Rough figures, taken from calculations and perturbed at random

Q: What does approximate HSE06 give for a complex of N occupying one O site and the Si-on-Ga substitution at nearest-neighbour separation in β-Ga2O3?
A: The equilibrium binding energy at mid-gap is 0.14 eV.

Task: estimate the approximate HSE06 result for the nearest-neighbour configuration of the S-on-N substitution and substitutional S on the N site in wurtzite GaN (space group P63mc).
Answer: neutral-state association energy -0.73 eV

Q: What does approximate HSE06 give for S substituting for O paired with W in place of one Hf atom in monoclinic HfO2 (remark: a level of S_O–W_Hf may be missing)?
A: The charge-conserving binding energy for S_O(0) + W_Hf(+2) → S_O–W_Hf(+2) is 0.47 eV.

Q: What does approximate HSE06 give for the nearest-neighbour configuration of the Ti-on-Si substitution and interstitial H in 4H-SiC?
A: The binding energy (attraction positive) for Ti_Si(0) + H_i(+1) → Ti_Si–H_i(+1) is 0.6 eV.

Task: estimate the approximate HSE06 result for one N atom in an interstitial position immediately neighbouring Sc at a site normally held by Al in wurtzite AlN (space group P63mc).
Answer: binding energy (attraction positive) for Sc_Al(0) + N_i(-1) → Sc_Al–N_i(-1) 0.54 eV

Task: estimate the approximate HSE06 result for a complex of Zn on the Si site and Zn at a Si site in silicon.
Answer: binding energy associated with Zn_Si(0) + Zn_Si(+1) → Zn_Si–Zn_Si(+1) 1.56 eV

Task: estimate the approximate HSE06 result for a complex of substitutional lanthanum on the aluminum sublattice and zinc in place of one aluminum atom in alpha-Al2O3 (space group R-3c).
Answer: thermodynamic charge transition level (0/-1) from the valence band 1.84 eV

Task: estimate the approximate HSE06 result for the Ag interstitial [+1] in ZnO (space group P63mc) (wurtzite).
Answer: migration barrier (within the (0 0 1) plane) 0.48 eV

Task: estimate the approximate HSE06 result for the nearest-neighbour pair of substitutional Ga on the Hf site and the Al-on-Zr substitution in Hf0.5Zr0.5O2 in hafnia's polar orthorhombic form, with Hf and Zr in alternate (001) planes (remark: the host may rearrange around Al_Zr–Ga_Hf(+1); the host may rearrange around Al_Zr–Ga_Hf(0)).
Answer: thermodynamic charge transition level (+1/0) from the valence band 0.84 eV

Q: What does approximate r2SCAN give for interstitial palladium diffusion in LaAlO3 (space group R-3c) (rhombohedral, charge 0)?
A: The rate-limiting migration barrier (in all three dimensions) is 0.55 eV.

Task: estimate the approximate HSE06 result for a vacant Ga site and the Sn_Ga substitutional defect on neighbouring sites in InGaZnO4 (space group P2/m) (an ordered alloy) (remark: the host may rearrange around Sn_Ga–v_Ga(+1)).
Answer: +1/-2 level relative to the VBM 0.82 eV

Task: estimate the approximate HSE06 result for Ge occupying one Zr site directly beside N on the O sublattice in baddeleyite (ZrO2) (remark: Ge_Zr–N_O(+5) has rearranged away from the named sites).
Answer: transition level above valence band (+5/+4) 0.47 eV

Q: What does approximate HSE06 give for a carbon atom occupying an arsenic site paired with gallium in place of one arsenic atom in ZB GaAs?
A: The ε(-2/-3) measured down from the conduction band edge is -0.26 eV.

Task: estimate the approximate HSE06 result for a complex of boron substituting for magnesium and the magnesium vacancy in rock-salt MgO.
Answer: energy lowering upon pairing, B_Mg(+1) + v_Mg(0) → B_Mg–v_Mg(+1) 0.97 eV